ML-r2SCAN gives CaSc2Si2 [P4/mbm, no. 127] an interband ε_2 at 1.25 eV of 18.6.

ML-r2SCAN predicts that RuSc2V3 [R-3m, no. 166] has an interband ε_2 at 1.25 eV of 37.3.

ML-r2SCAN gives La3Ni4Cu2 [C2/m] an interband ε_2 at 1.25 eV of 29.7.

ML-r2SCAN gives B2Ru5TaY2 [P4/mbm, no. 127] an interband ε_2 at 1.25 eV of 18.4.